tetragonal RbTl2UF8 (I-4m2, no. 119) was studied in ML-r2SCAN, where its distance to the next valence band of its spin equals 0.573 eV.